Estimates from a network trained on simulations.

SnO monolayer on a Mo(110) electrode / ML-r²SCAN+rVV10 with HSE06 band edges (remark: this method failed a lab check) / n-type Schottky barrier: 1.77 eV
monolayer WSSe (Se side down) on Y(0001) / ML-r²SCAN+rVV10 with HSE06 band edges (remark: this method failed a lab check) / n-type Schottky barrier: 0.64 eV
GaS monolayer on an AuAl₂(111) electrode / ML-r²SCAN+rVV10 with HSE06 band edges (remark: this method failed a lab check) / n-type Schottky barrier: 0.58 eV
Bi₂Se₃ monolayer on a Ta(111) electrode / ML-r²SCAN+rVV10 with HSE06 band edges (remark: this method failed a lab check) / n-type Schottky barrier: -0.42 eV
MoSSe monolayer (Se side down) on an Au(110) electrode / ML-r²SCAN+rVV10 with HSE06 band edges (remark: this method failed a lab check) / n-type Schottky barrier: 0.74 eV
MoSe₂ monolayer on a CoSi₂(110) electrode / ML-r²SCAN+rVV10 with HSE06 band edges (remark: this method failed a lab check) / n-type Schottky barrier: 0.68 eV
GeSe monolayer on a PtTe electrode / ML-r²SCAN+rVV10 with HSE06 band edges (remark: this method failed a lab check) / n-type Schottky barrier: 1.42 eV
WSe₂ monolayer on a Ga(010) electrode / ML-r²SCAN+rVV10 with HSE06 band edges (remark: this method failed a lab check) / n-type Schottky barrier: 0.83 eV